Surrogate-model predictions

ML-HSE06 predicts that a complex of Ta on the Hf site and a Be atom at an interstitial site in HfO2 (space group Pca21) (remark: shallow levels aren't counted) has a transition level above valence band (-4/-5) of 5.83 eV.
ML-predicted HSE06 predicts that the -4 state of substitutional Cd on the La sublattice diffusing with a La vacancy in La2O3 (space group P-3m1) (hexagonal) has a kinetic barrier to long-range diffusion of 1.42 eV.